Machine-learning estimates for possibly hypothetical materials:

Formula  Symmetry  Theory  Electron mass parallel to the c-axis [m₀]
ZrPr<sub>2</sub>O<sub>5</sub>  Pnma  ML-r2SCAN meta-GGA  1.05